Surrogate-model predictions

Compound	Symmetry	Case	Method	Energy released by the reaction Be_Si(0) + Ge_Si(0) → Be_Si–Ge_Si(0) [eV]
3C-SiC	F-43m	1NN complex of Ge substituting for Si with a single Be atom replacing Si	ML-estimated HSE06	-0.04